Machine-learning estimates, not calculations

Al3Sc(111) on LiYF4(112) (scheelite structure) / estimated r²SCAN+rVV10 (remark: this method failed a lab check: a work of adhesion's change between two substrates) / work of separation W_sep 0.49 J m⁻²